## hexagonal Cu2In2O5 [P6_3/mmc]
ML-r²SCAN+U results
E(lowest non-FM order) − E(FM): -14 meV per magnetic atom

## tetragonal Ag5(AsO4)Te [P4/nmm]
ML-r2SCAN meta-GGA results
electron Fröhlich parameter α_e: 0.87

## trigonal MgFe3Ag2AsO8 [P3m1]
ML-r²SCAN+U results
elastic constant C44: 12.4 GPa

## monoclinic Ca(O2)Cl [C2/m]
ML-r²SCAN + SOC results
spin-splitting parameter α of the valence band: 0.0000 eV Å

## orthorhombic Sr2NiZr3 [Pmm2]
ML-r2SCAN meta-GGA results
hydrostatic bulk modulus: 39 GPa

## Nb3CdNi4F24 [P-1]
ML-r²SCAN and HSE06 results
electronic part of the polarisability (α_el): 32.7 Å³ per formula unit

## orthorhombic Zr3Al3Ga2 [Cmcm]
ML-r2SCAN meta-GGA results
Im ε_inter at ħω = 2 eV: 19.9

## monoclinic HfZr2P12O36 [C2/m]
ML-r²SCAN+U shifted to the HSE06 gap results
direct contribution to the absorption coefficient at 589 nm: 0.0 per μm

## tetragonal Sc2NbS3 [I4/mmm]
ML-r²SCAN+rVV10 results
hyperbolic window width: 0.105 eV

## monoclinic Li2In2TeSe3 [C2]
ML-r²SCAN+rVV10 and r²SCAN results
elastic constant C33: 49 GPa

## amorphous Zr60Mo21Li19 oxide
ML-r²SCAN+rVV10 results
remark: a learned potential made the glass
average cation CN: 5.86

## hexagonal Y2Ga3Co [P6_3/mmc]
ML-r2SCAN meta-GGA results
N(E_F): 0.340 per eV per atom